Machine-learning estimates, not calculations

When the Si-Ge pair (Si_i–Ge_Si) in 4H-silicon carbide is calculated with ML-HSE06 hybrid DFT, the binding energy (positive if they attract) (between neutral defects) is -0.11 eV.
We ran ML-HSE06 hybrid DFT on the Ti-Cd pair (Ti_Al–Cd_Al) in corundum (alumina) and found that its binding energy (positive if they attract) (Cd_Al(0) + Ti_Al(+1) → Cd_Al–Ti_Al(+1)) is 0.22 eV.
We ran ML-estimated HSE06 hybrid DFT on the Li-Ca pair (Li_i–Ca_In) in bixbyite indium oxide and found that its binding energy (positive if they attract) (Ca_In(-1) + Li_i(+1) → Ca_In–Li_i(0)) is 0.56 eV.
We ran ML-HSE06 hybrid DFT on the vacancy-As pair (V_Ga–As_O) in IGZO (space group P2/m) (chemically ordered alloy) and found that its binding energy (positive if they attract) (As_O(+2) + v_Ga(0) → As_O–v_Ga(+2)) is 6.44 eV.